A fitted model's guesses for possibly hypothetical materials (not calculations).

amorphous Ge–Sb–S (13 at.% Ge, 29 at.% Sb and 58 at.% S) / ML-r2SCAN+D3 (remark: a learned potential made the glass) / E_form -0.2 eV/atom
β-AlGaO3/β-Ga1.25Al0.75O3 heterojunction on β-Al1.5In0.5O3(010) / an ML model of a dielectric-dependent hybrid with spin–orbit coupling (remark: this method failed a lab check) / conduction band offset (β-Al0.75Ga1.25O3 relative to β-AlGaO3) -0.3 eV